CsCuK2Si4 [Pnma, orthorhombic], (001) slab
functional: ML-r²SCAN
valence band maximum below the vacuum level: 2.16 eV

Br6HoY [C2, monoclinic]
functional: ML-r2SCAN+rVV10
remark: 4f levels left out
predicted band gap: 4.17 eV